Approximate values: calculated results with some random noise added.

With exchange and correlation described by approximate r2SCAN, the lowest energy found relative to the nearest pair (charge -2, 5.45 Å apart) for a substitutional Zn atom neighboring a substitutional Ge atom (Zn_Si–Ge_Si) in Si (elemental silicon) is -0.01 eV.
Result for a F-on-O substitution neighboring a F-on-O substitution (F_O–F_O) in cubic scandium sesquioxide, approximate PBE0 level, metastable transition level above valence band (+1/0): about 5.21 eV.
Note on a Hf-on-Al substitution neighboring a Hf-on-Al substitution (Hf_Al–Hf_Al) in AlN (aluminium nitride): transition level above valence band (0/-1) with approximate HSE06 is 4.4 eV.
What does approximate r2SCAN+rVV10 with HSE06 band edges give for the hole barrier from the lower sheet into the upper of WSeTe on MoSSe (remark: this method failed a lab check: barrier for holes)? about -1.0 eV.
In the approximate r2SCAN description of the Si0.75Ge0.25/Si(110) heterojunction with Sn on an interfacial Ge or Si site (0.6×10¹⁴ per cm²) (remark: the alloy is an ordered stand-in), the segregation energy (from the interior of Si) is about -0.04 eV.
Approximate HSE06 predicts the binding energy (positive if they attract) (F_O(-1) + v_Ge(-2) → F_O–v_Ge(-3)) for a Ge vacancy neighboring a F-on-O substitution (V_Ge–F_O) in quartz-type germanium(IV) oxide (remark: F_O–v_Ge(-3) may not be converged; F_O–v_Ge can rearrange into a lower defect; v_Ge can rearrange into a lower defect) to be 3.57 eV.
For Si migration by the interstitial mechanism in BAs (F-43m, zinc-blende, charge +2) (remark: In r2SCAN a form with the displaced host atom further from the guest, or the host further rearranged, lies up to 0.8 eV below the lowest compact form), the migration barrier (in all three dimensions) expected from approximate r2SCAN is 1.50 eV.
In the approximate r2SCAN description of H at an interstitial site neighboring an Al-on-Hf substitution (H_i–Al_Hf) in polar orthorhombic hafnium(IV) oxide (Pca2_1, no. 29), the transition level above valence band (0/-2) is 3.84 eV.
For Ir-vacancy-assisted migration of Ir-site Mn in Ir (iridium), we find the approximate r2SCAN top of the highest hop in which the guest moves to be about 1.04 eV.
Evaluating the electron barrier for the TaN (10-10) (P-6m2)/tetragonal Bi2O2Te (112) interface (remark: this method failed a lab check: a barrier's change between two metals on one substrate) with approximate r2SCAN+rVV10 with HSE06 band edges gives about 0.3 eV.
For reference, the approximate r2SCAN segregation energy (from the interior of GaSb) for Si in place of Ga at the interface of InAs on GaSb(001) (1.33×10¹⁴ per cm²) is 0.10 eV.
In approximate r2SCAN, the transition level above valence band (+1/-1) associated with a Mg-on-Ti substitution neighboring a F-on-O substitution (Mg_Ti–F_O) in rutile (titanium(IV) oxide) (remark: sensitive to the host's soft mode; the host may rearrange around F_O–Mg_Ti(+1)) is -0.45 eV.
Evaluating the valence offset (film less substrate) for R-3m B(01-12) on P4/nmm Ba2OTe(001) with approximate r2SCAN+rVV10 with HSE06 band edges gives 1.21 eV.
